# ML estimates for known or invented materials

Ni10Te3As2O24 (P212121) | ML-r2SCAN+U | formation energy: -1.3 eV/atom
ScCo₂Sn (Fm3̄m) | ML-r²SCAN | formation energy: -0.3 eV/atom